Machine-learning estimates, not calculations

## Rb2PbCl6 (111) deposited on YSF (0001)
surrogate r²SCAN+rVV10 results
work of separation: 0.36 J m-2

## Cu2CdSiTe4 (001) deposited on RuP2 (101)
surrogate r²SCAN+rVV10 results
work of separation: 1.2 J m-2

## I4/mmm MoSi2(110) on F-43m InSb(111)A
surrogate r²SCAN+rVV10 results
remark: this method failed a lab check: work of separation
work of separation: 1.56 J m-2

## Bi3Se4 (0001) deposited on hexagonal YSi2 (10-11)
surrogate r²SCAN+rVV10 results
work of separation: 0.67 J m-2

## FePt (001) deposited on PtSn2 (111)
surrogate r²SCAN+rVV10 results
work of separation: 2.44 J m-2

## Hf (10-11) deposited on BaSiO3 (001)
surrogate r²SCAN+rVV10 results
remark: this method failed a lab check: work of separation
work of separation: 1.47 J m-2

## Ti5Si3 (0001) deposited on V2O5 (001)
surrogate r²SCAN+rVV10 results
remark: this method failed a lab check: work of separation
work of separation: 4.4 J m-2

## Cu3Sn (100) deposited on NbIr3 (110)
surrogate r²SCAN+rVV10 results
work of separation: 3.85 J m-2